Estimates, from a fitted model

For each compound: ML-estimated heat conductivity [W/(m K)]; ML-estimated Young modulus [GPa]; ML-estimated volume per atom [Å³]
DyLiSe2 is 2.17 66 23
Tl8Cu3Ge2S10 is 0.406 31.0 24
CuBi0.97Sb0.03SeO is 0.88 79 17.5
NaB3F10 is 2.11 18.2 12.9
Mn8Al2O15 is 4.15 188 10.0
Li2HfSeO6 is 3.27 187 10.5
EuCuTe is 1.92 68 26
Ca2.88Fe0.09Cu0.0009Mn0.0291Sb2Ge3O12 is 2.02 82 14.2
MgCuAsPd3O8 is 4.31 117 11.7
Cs6Ge2S7 is 0.71 18.8 35
Yb0.1Al0.9N is 12.9 274 10.9
VFe2As is 7.1 185 12.3
Cd0.84Be0.04Mg0.12S0.5Se0.5 is 2.34 46.5 26
SrCaGeO4 is 2.84 115 14.7
GdOSbS2 is 1.84 77 21
K0.29Na0.71NbO3 is 2.34 156 12.5
Ca8Er2VBi7O24 is 1.30 85 15.5
SrAg2SnO4 [I222] is 1.74 64 15.3
CsEu2H3Se is 1.79 41.0 23
Si0.001As0.999 is 22.7 81 22
Sr3PbO4 is 1.97 123 17.3
VTaTe3 is 1.87 60 25
AsH6CN3F4 is 1.16 17.3 10.2
Ti3Cr6Ga2Ru is 7.9 204 13.8
Au3Ba2.95F5O9Pb0.05Sr4 is 1.56 89 16.6
Cs3WCl7 is 0.77 16.6 32
Ag3In0.04P0.96O3 is 0.76 38.5 14.2
RbNiP2H3CO10 [P21/c, #14] is 1.88 66 11.4
NaFe2H3O5 is 4.38 90 9.6
CeHg12Ru4 is 8.5 87 21
V2HBr11 is 0.88 13.7 30
InSbTe2O is 0.76 41.7 26